Estimates from a network trained on simulations for real and hypothetical materials (not first-principles results)

When a native Ba interstitial (Ba_i) in Ba2SrBi2 (P-3m1) is calculated with ML-r2SCAN+rVV10 with HSE06 band edges (remark: further charges may be stable), the transition level above valence band (+1/0) is 0.75 eV. We ran ML-r2SCAN with HSE06 band edges on a Zn-on-Se antisite (ZnSe) in ordered Zn0.25Hg0.75Se (P-43m) (remark: further charges may be stable) and found that its transition level above valence band (+1/0) is 0.45 eV. When the Ag interstitial (Ag_i) in Pd3P2S8 (P-3m1) is calculated with ML-HSE06 (remark: further charges may be stable), the transition level above valence band (+1/0) is 2.14 eV. When a S-on-Zn antisite (SZn) in ZnInGaAsPS (Cm) is calculated with ML-HSE06 (remark: further charges may be stable), the transition level above valence band (+1/0) is 0.32 eV. When interstitial H in Sr4Bi2S (P21/m) is calculated with ML-r2SCAN with HSE06 band edges (remark: further charges may be stable), the transition level above valence band (+1/0) is 0.33 eV. We ran ML-r2SCAN with HSE06 band edges on Sb on Ge's site in Dy3CuGeSe7 (P63) (remark: further charges may be stable; 4f levels left out) and found that its transition level above valence band (+1/0) is 1.15 eV. When an As-on-Se antisite (AsSe) in As2Se3 (P2_1/c) is calculated with ML-r2SCAN+rVV10 with HSE06 band edges (remark: further charges may be stable), the transition level above valence band (+1/0) is 0.57 eV. When a native O interstitial (O_i) in BaWO4 (I4_1/a) is calculated with ML-HSE06 (remark: further charges may be stable), the transition level above valence band (+1/0) is 0.97 eV. When a Se-on-As substitution (SeAs) in tetragonal As2O5 is calculated with ML-r2SCAN with HSE06 band edges (remark: further charges may be stable), the transition level above valence band (+1/0) is 2.92 eV. We ran ML-DD-RSH-CAM on a Mg-on-Sc substitution (MgSc) in YScSe3 (C2/m) (remark: further charges may be stable) and found that its transition level above valence band (+1/0) is 0.01 eV. When a vacancy on the O sublattice (VO) in Y2WO6 (P-1) is calculated with ML-HSE06 (remark: further charges may be stable), the transition level above valence band (+1/0) is 3.88 eV. When a Sb-on-Sn substitution (SbSn) in Hf3SnO8 (I-42m) is calculated with ML-r2SCAN with HSE06 band edges (remark: further charges may be stable), the transition level above valence band (+1/0) is 4.05 eV. We ran ML-HSE06 on Si on N's site in RbN3 (P4/mmm) (remark: further charges may be stable) and found that its transition level above valence band (+1/0) is 1.85 eV. We ran ML-r2SCAN with HSE06 band edges on a vacancy on the Ga sublattice (VGa) in ordered Al0.25Ga0.75N (P-43m) (remark: further charges may be stable) and found that its transition level above valence band (+1/0) is 1.30 eV. When Br on Se's site in BaSe3 (P-421m) is calculated with ML-HSE06 (remark: further charges may be stable), the transition level above valence band (+1/0) is 0.80 eV. We ran ML-r2SCAN with HSE06 band edges on a Cl-on-O substitution (ClO) in ordered Mg0.5Zn0.5O (Pmc2_1) (remark: further charges may be stable) and found that its transition level above valence band (+1/0) is 3.79 eV.